Surrogate-model predictions

With surrogate r2SCAN+rVV10, we obtain for the trigonal BaMg2Sb2 (10-11)/cubic CaO (100) interface a separation work of 0.5 J/m².

Calculations on the bcc Na (110)/TaN (10-11) [P-62m] interface with surrogate r2SCAN+rVV10 yield a separation work of 1.3 J/m².

Calculations on P63/mmc PtSb(10-10) on P-3m1 TiSe2(0001) with surrogate r2SCAN+rVV10 yield a separation work of 0.4 J/m².

Calculations on the bcc Li (110)/orthorhombic SrSi6N8 (110) interface with surrogate r2SCAN+rVV10 (remark: this method failed a lab check: work of separation) yield a separation work of 2.8 J/m².

With surrogate r2SCAN+rVV10, we obtain for the hexagonal Cr2AlC (0001)/orthorhombic RbO (001) interface (remark: this method failed a lab check: work of separation) a separation work of 0.6 J/m².

Calculations on the half-Heusler NdPdBi (110)/stannite Cu2CdSnTe4 (101) interface with surrogate r2SCAN+rVV10 yield a separation work of 1.3 J/m².

Calculations on La (001) bonded to Ta-terminated ε-TaN-type TaN (0001) with surrogate r2SCAN+rVV10 (remark: this method has passed no lab check, and failed one on pairs that react) yield an ideal work of separation (W_sep) of 3.6 J/m².

With surrogate r2SCAN+rVV10, we obtain for P4132 Ta3Al2C(110) on Pm-3m NbO(110) a separation work of 3.2 J/m².

With surrogate r2SCAN+rVV10, we obtain for Pnma IrGe(001) on P4/mmm K2PdCl4(201) (remark: this method failed a lab check: work of separation) a separation work of 0.5 J/m².

With surrogate r2SCAN+rVV10, we obtain for the hexagonal TaSi2 (0001)/B2 TbMg (110) interface a separation work of 2.7 J/m².

Calculations on Fm-3m Ag(111) on R-3 BiI3(01-12) with surrogate r2SCAN+rVV10 (remark: this method failed a lab check: work of separation) yield a separation work of 0.7 J/m².

Calculations on the rhombohedral Ga2O3 (01-12)/orthorhombic YAlO3 (100) interface with surrogate r2SCAN+rVV10 yield a separation work of 1.5 J/m².